Values estimated by a neural network for possibly hypothetical materials (not simulated directly):

Calculations on Al$_{5}$O$_{12}$Pt$_{2}$ (space group C2/m) with ML-DFT-r2SCAN yield a ΔE$_{f}$ of -2.29 eV/atom.
Calculations on As$_{3}$TeZr$_{4}$ (space group Pmmn) with ML-DFT-r2SCAN yield a ΔE$_{f}$ of -1.20 eV/atom.
With ML-r²SCAN+D4, we obtain for GaOSi (space group R3m) a ΔE$_{f}$ of -1.21 eV/atom.
With ML-DFT-r2SCAN, we obtain for ordered LaGe$_{1.5}$Si$_{0.5}$ (space group Pmm2) a ΔE$_{f}$ of -0.69 eV/atom.